Surrogate-model predictions

wurtzite AlN, Cl–C complex (Cl_{N}–Cᵢ) | estimated HSE06 | pair binding energy (positive means attraction) for Cl_{N}[2+] + Cᵢ[2−] ⇌ (Cl_{N}–Cᵢ)[0] 3.33 eV
beta-SiC, Co–P complex (Co_{Si}–P_{C}) | ML-HSE06 | pair binding energy (positive means attraction) for E_F at midgap 0.77 eV